Machine-learning estimates for real and hypothetical materials

Calculations on TlAgMgCdSe$_{4}$ (Pc) with ML-r2SCAN yield a modulus of elasticity in shear of 13.7 GPa.
Calculations on the (021) surface of Nd2SiS (Cmcm) with ML-r2SCAN+rVV10 yield a work function of 2.79 eV.
Calculations on U$_{3}$Ru$_{4}$P$_{4}$ (001) (Immm) with ML-r2SCAN yield a surface energy σ of 1.62 J m⁻².
Calculations on Pd16Be3 (C2/c) with ML-r2SCAN, quasi-harmonic to first order yield a mean linear thermal expansion coefficient at 300 K from r2SCAN of 11.6 ppm/K.